film of Co(0001) on Al-terminated AlB₂(0001)
functional: ML-r²SCAN+rVV10
remark: this method failed a lab check
ideal work of separation (W_sep): 3.8 J/m^2

film of Nb(110) on Re-terminated ReB₂(0001)
functional: ML-r²SCAN+rVV10
remark: this method failed a lab check
ideal work of separation (W_sep): 5.3 J/m^2

La(001) on B-ended ScB2(0001) (aluminium diboride structure)
functional: ML-r²SCAN+rVV10
remark: this method failed a lab check
ideal work of separation (W_sep): 4.5 J/m^2

film of CuZn(110) on Si₂N₂O(110)
functional: ML-r²SCAN+rVV10
remark: this method failed a lab check
ideal work of separation (W_sep): 1.6 J/m^2

film of Au(111) on KMgF₃(110)
functional: ML-r²SCAN+rVV10
remark: this method failed a lab check
ideal work of separation (W_sep): 0.4 J/m^2

film of Ag(111) on IrSi(010)
functional: ML-r²SCAN+rVV10
remark: this method failed a lab check
ideal work of separation (W_sep): 2.5 J/m^2

film of Ru(0001) on Ta₃N₅(110)
functional: ML-r²SCAN+rVV10
remark: this method failed a lab check
ideal work of separation (W_sep): 2.3 J/m^2

film of TiN(001) on Bi₂O₃(010)
functional: ML-r²SCAN+rVV10
remark: this method failed a lab check
ideal work of separation (W_sep): 0.9 J/m^2

film of CuAu(101) on SnO₂(100)
functional: ML-r²SCAN+rVV10
remark: this method failed a lab check
ideal work of separation (W_sep): 1.0 J/m^2

film of Ag(111) on ZnAl₂O₄(001)
functional: ML-r²SCAN+rVV10
remark: this method failed a lab check
ideal work of separation (W_sep): 0.7 J/m^2

film of Ag(001) on Nb₂O₅(110)
functional: ML-r²SCAN+rVV10
remark: this method failed a lab check
ideal work of separation (W_sep): 0.8 J/m^2

film of Pb(001) on Ta-terminated Ta₂N(0001)
functional: ML-r²SCAN+rVV10
remark: this method failed a lab check
ideal work of separation (W_sep): 2.6 J/m^2

film of TiN(001) on TiB(210)
functional: ML-r²SCAN+rVV10
remark: this method failed a lab check
ideal work of separation (W_sep): 2.3 J/m^2

film of Ir(001) on Si-terminated Ti₃SiC₂(0001)
functional: ML-r²SCAN+rVV10
remark: this method failed a lab check
ideal work of separation (W_sep): 5.4 J/m^2

Pb(111) on MoSi-ended Mo3Si(001) (A15 structure)
functional: ML-r²SCAN+rVV10
remark: this method failed a lab check
ideal work of separation (W_sep): 1.9 J/m^2

film of Sn(100) on Ca-terminated CaZrO₃(010)
functional: ML-r²SCAN+rVV10
remark: this method failed a lab check
ideal work of separation (W_sep): 0.7 J/m^2